Estimates, from a fitted model

ML-estimated bulk modulus [GPa]:
Cs0.75K0.25Br = 15.5
Co4O = 169
Mn2.64Sn1.36 (P63/mmc) = 61
TaPd = 210
LaMnSe3 = 62
Ba2CrReO6 = 160
RbMnCr3S3Cl6 = 32.4
Ca(FeAl3)4 = 107
Cd0.94Mg0.06Se (No. 216) = 53
BaBe3Zn3S7 = 70
SnBi4SeS7 = 42.4
ErSbTe = 68
K3C2F11 = 14.6
TiSn = 101
Fe2SbP = 130
NaSi2RhH2O7 = 69